Estimated by a model fitted to DFT

## cubic NdB6(111)/α-Al(111) stack
ML-estimated r2SCAN+rVV10 results
work of separation: 1.63 J/m²

## NaCl-type HoS(100)/tetragonal NbRu(111) stack
ML-estimated r2SCAN+rVV10 results
work of separation: 2.64 J/m²